Predictions of a model fitted to DFT for real and hypothetical materials:

* HfTi3PtB7 [P-3m1]: ML-r²SCAN N(EF) 0.24 per eV per atom
* LaLiO2 [R-3m]: ML-r²SCAN r2SCAN-calculated gap in the absence of spin-orbit effects 4.1 eV
* TiVMoAl [F-43m]: ML-r²SCAN absorption cross section per particle volume (C_abs/V) for a small sphere immersed in water, 400 to 700 nm 10 μm²/μm³
* LiBaScS3 [Cmcm], temp. 300 K: ML-r²SCAN lattice thermal conductivity 2.9 W/mK
* C6H4N4O3Zn [P21/c], I on O's site: ML-DD-RSH-CAM (remark: further charges may be stable) charge-state transition level (0/-) under the CBM 2.6 eV
* Ca2OI2 [P-3m1]: ML-HSE estimated smallest same-k valence-to-conduction gap with SOC 4.4 eV
* ZnInAlTe4 [C2/m]: ML-r2SCAN+rVV10 vibrational energy at 0 K 25 meV atom⁻¹
* BaPt2O5 [Fmmm]: ML-r²SCAN mean energy of the longitudinal polar phonons 36 meV
* Ca2In [P63/mmc]: ML-r²SCAN elastic constant C12 27 GPa
* MgIr3Al2 [P-3m1]: ML-r²SCAN vl 5.5 km s⁻¹
* Mn2Ni5Ga4Sb4 [C2/m]: ML-r2SCAN+rVV10 density of states at the Fermi level 0.37 per eV per atom
* Li2In2TeS3 [C2]: ML-r2SCAN+rVV10 mean atomic volume 25 Å3/atom